Calculated results with some random noise added

1. silicon dioxide (space group P3221, #154), K_i migration, α-quartz, q=+1: approximate r2SCAN meta-GGA migration barrier height along [0 0 1] 0.17 eV